Properties predicted by machine learning for real and hypothetical materials.

ML-r2SCAN run on YAu contact to InAlP2 (110) finished: interfacial energy σ = -0.48 J m-2
ML-r2SCAN run on MgAg contact to cadmium telluride (110) finished: interfacial energy σ = 0.06 J m-2